B2 NdHg(111)/corundum-type Cr2O3(0001)
functional: ML-r²SCAN+rVV10 with HSE06 band edges
remark: this method failed a lab check; 4f levels left out
electron barrier: 1.27 eV

hexagonal C(0001)/tetragonal AlInP2(100) [zincblende (110)]
functional: ML-r²SCAN+rVV10 with HSE06 band edges
remark: this method failed a lab check
electron barrier: 0.94 eV